Estimated by a model fitted to DFT

With ML-predicted HSE06, we obtain for Hf at a site normally held by O in the first coordination shell of a single Lu atom replacing Hf in polar orthorhombic HfO2 (remark: shallow levels aren't counted) a charge transition level (-2/-3) below the conduction band minimum of 0.65 eV. Calculations on substitutional tin on the indium sublattice beside lithium at an indium site in zinc-blende InP with ML-estimated HSE06 (remark: shallow levels aren't counted) yield a transition level below conduction band (0/-1) of 1.21 eV. With ML-HSE06, we obtain for a V_Si vacancy beside a Sr atom occupying a Si site in α-quartz SiO2 (remark: shallow levels aren't counted) a depth of the -4/-6 level below the CBM of 1.29 eV. With estimated HSE06, we obtain for a nearest-neighbor pair of Re at a Ga site and F replacing an O atom in beta-Ga2O3 (space group C2/m) (remark: shallow levels aren't counted) a E_C − ε(+4/+3) of 3.01 eV. With ML-HSE06, we obtain for a complex of C substituting for O and interstitial N in monoclinic ZrO2 (remark: shallow levels aren't counted) a charge transition level (+1/-1) below the conduction band minimum of 1.67 eV. Calculations on Al on In's site next to Fe on In's site in c-In2O3 with surrogate HSE06 (remark: shallow levels aren't counted) yield a transition level below conduction band (0/-1) of 0.09 eV. Calculations on one Sb atom in place of a host Si atom paired with the Pd-on-Si substitution at nearest-neighbour distance in zinc-blende SiGe (space group F-43m) (an ordered alloy) with ML-HSE06 (remark: shallow levels aren't counted) yield a depth of the 0/-1 level below the CBM of 0.3 eV. Calculations on Lu on Ti's site next to Sc on Ti's site in tetragonal SrTiO3 with estimated HSE06 (remark: shallow levels aren't counted) yield a -1/-2 thermodynamic level below the CBM of 2.85 eV. With estimated HSE06, we obtain for Sn on O's site next to W on Sn's site in alpha-SnO (remark: shallow levels aren't counted) a E_C − ε(+1/0) of 0.15 eV. Calculations on the first-neighbour pair formed by substitutional Ca on the Ga site and Cu on the Ga sublattice in zinc-blende GaP with ML-predicted HSE06 (remark: shallow levels aren't counted) yield a -2/-3 transition level relative to the CBM (downward) of 0.99 eV. With ML-estimated HSE06, we obtain for a single Ta atom replacing Be immediately neighbouring a single K interstitial in wurtzite BeO (remark: shallow levels aren't counted) a +4/+3 transition level relative to the CBM (downward) of 6.86 eV. With ML-HSE06, we obtain for N on O's site next to S on O's site in wurtzite ZnO (remark: shallow levels aren't counted) a distance of the +3/+1 level below the conduction band of 1.99 eV. Calculations on Zr at a site normally held by Si paired with P at a site normally held by Hf at nearest-neighbour distance in zircon-type HfSiO4 with estimated HSE06 (remark: shallow levels aren't counted) yield a charge transition level (-3/-5) below the conduction band minimum of 0.31 eV. With ML-HSE06, we obtain for the W_Ti substitutional defect adjacent to W on the Ti sublattice in rutile TiO2 (remark: shallow levels aren't counted) a transition level below conduction band (-1/-2) of 0.07 eV. With ML-HSE06, we obtain for a nearest-neighbor pair of a F_C substitution and an Al_C substitution in 4H-SiC (remark: shallow levels aren't counted) a distance of the 0/-1 level below the conduction band of 0.08 eV. Calculations on Si substituting for N adjacent to Sn occupying one Ga site in wurtzite GaN (space group P63mc) with estimated HSE06 (remark: shallow levels aren't counted) yield a transition level below conduction band (+2/+1) of 2.59 eV. With surrogate HSE06, we obtain for the W_Ge-Zn_Ge complex in rutile GeO2 (remark: shallow levels aren't counted) a distance of the +1/0 level below the conduction band of 3.23 eV. With ML-estimated HSE06, we obtain for Mn on Cd's site next to N on Te's site in zinc-blende CdTe (space group F-43m) (remark: shallow levels aren't counted) a E_C − ε(0/-1) of 0.95 eV. With estimated HSE06, we obtain for a nearest-neighbor pair of gallium replacing an arsenic atom and fluorine in place of one arsenic atom in ZB GaAs (remark: shallow levels aren't counted) a transition level below conduction band (0/-2) of 0.19 eV. With ML-HSE06, we obtain for the Nb_Mg-Se_O complex in MgO (space group Fm-3m) (remark: shallow levels aren't counted) a charge transition level (+3/+2) below the conduction band minimum of 3.99 eV. With ML-estimated HSE06, we obtain for the Y_Al-Ni_i complex in α-Al2O3 (space group R-3c) (remark: shallow levels aren't counted) a transition level below conduction band (+3/+2) of 7.26 eV. With ML-estimated HSE06, we obtain for Cl occupying one C site immediately neighbouring O substituting for C in C (space group Fd-3m) (remark: shallow levels aren't counted) a 0/-1 thermodynamic level below the CBM of 1.56 eV. Calculations on Zn occupying one Si site next to the Mg-on-Si substitution in sinoite (Si2N2O) with ML-estimated HSE06 (remark: shallow levels aren't counted) yield a transition level below conduction band (+1/0) of 6.24 eV. With ML-estimated HSE06, we obtain for Al substituting for Zr next to Sc in place of one Zr atom in HfZrO4 (space group Pc) (an ordered alloy) (remark: shallow levels aren't counted) a CBM-referenced depth of ε(+1/0) of 5.03 eV.